According to ML-r²SCAN, tetragonal NiSi3Zn4 (space group I4/mmm) has a shear modulus of 32 GPa. According to ML-r2SCAN+rVV10, the (10-12) surface of SrCu2GeS4 (space group P3121) has a surface energy σ of 0.8 J m-2. According to ML-r2SCAN+rVV10, Sr(111) on top of MoN(10−10) (remark: this method failed a lab check) has a work of separation of 1.9 J m-2. According to ML-r²SCAN, orthorhombic CuCr3VS8 (space group Pbca) has a formation energy of -0.9 eV per atom.